Estimated by a model fitted to DFT

{"compound": "baddeleyite-type hafnium(IV) oxide", "system": "Nb(Hf)-Se(O) complex", "method": "ML-HSE06", "pair binding energy for neutral pair from neutral constituents (positive means attraction) [eV]": 0.41}
{"compound": "3C-carborundum", "system": "Mg(C)-P(Si) complex", "method": "ML-HSE06", "pair binding energy for Mg(C)^{-1} + P(Si)^{+1} -> (Mg(C)–P(Si))^{0} (positive means attraction) [eV]": 1.71}